# Properties predicted by machine learning for materials that may not exist

Sc5Ge4 [P2_1/c] by ML-DFT (r2SCAN) (remark: without LO-TO splitting) -> ω_max(Γ) 276 cm-1
Rb2SiTe2S [C2/m] by ML-r²SCAN+rVV10 -> hole mass 1.5 m₀
CeS4 [P4/mcc] by ML-hybrid DFT (HSE06) -> estimated band-gap energy 1.0 eV
Sb2Si2O7 [C2/m], (11-1) surface by ML-DFT (r2SCAN) -> ionization potential (IP) 6.3 eV